Surrogate-model predictions

estimated hybrid DFT (HSE06) predicts that a vacancy of Ga next to interstitial C in zinc-blende GaP (F-43m) (remark: shallow levels aren't counted) has a transition level above valence band (+2/+1) of 0.07 eV.
surrogate hybrid DFT (HSE06) predicts that the Al_Ga–Ga_O complex in monoclinic gallium(III) oxide (remark: shallow levels aren't counted) has a transition level above valence band (0/-1) of 3.37 eV.
estimated hybrid DFT (HSE06) predicts that the Li_Hf–Li_i complex in m-hafnia (remark: shallow levels aren't counted) has a transition level above valence band (0/-2) of 1.44 eV.
ML-hybrid DFT (HSE06) predicts that the Al_C–Te_C complex in cubic diamond (carbon) (remark: shallow levels aren't counted) has a transition level above valence band (0/-1) of 4.37 eV.